Approximate values from a learned model for materials that may not exist:

- a-HfSiO4 with an Ir3Hf overlayer: ML-r2SCAN (remark: a learned potential made the glass; this method failed a lab check) eWF 4.57 eV
- crystalline HfAlC2 on amorphous SiO2: ML-r2SCAN (remark: a learned potential made the glass; this method failed a lab check) eWF 3.68 eV
- a-Al2O3 with a Zn3Cu overlayer, interfacial oxygen 2 nm⁻²: ML-r2SCAN (remark: a learned potential made the glass; this method failed a lab check) eWF 4.50 eV
- TaSi on amorphous HfSiO4: ML-r2SCAN (remark: a learned potential made the glass; this method failed a lab check) eWF 4.34 eV
- a-SiO2 with a NbPt overlayer: ML-r2SCAN (remark: a learned potential made the glass; this method failed a lab check) eWF 4.32 eV
- a-HfO2 with a crystalline MoScN2 overlayer, interfacial oxygen 4.5 nm⁻²: ML-r2SCAN (remark: a learned potential made the glass; this method failed a lab check) eWF 4.97 eV
- a-HfO2 with a crystalline Ta3Mo overlayer: ML-r2SCAN (remark: a learned potential made the glass; this method failed a lab check) eWF 3.80 eV
- CoPt on amorphous HfO2 with 2 O/nm² between them: ML-r2SCAN (remark: a learned potential made the glass; this method failed a lab check) eWF 5.15 eV
- a-ZrO2 with an AlRh overlayer: ML-r2SCAN (remark: a learned potential made the glass; this method failed a lab check) eWF 4.07 eV
- crystalline Rh3Au on amorphous HfSiO4: ML-r2SCAN (remark: a learned potential made the glass; this method failed a lab check) eWF 5.30 eV
- a-ZrO2 with a largely disordered LaSr overlayer: ML-r2SCAN (remark: a learned potential made the glass; this method failed a lab check) eWF 3.50 eV
- a-HfO2 with a Ti3Ta overlayer: ML-r2SCAN (remark: a learned potential made the glass; this method failed a lab check) eWF 3.60 eV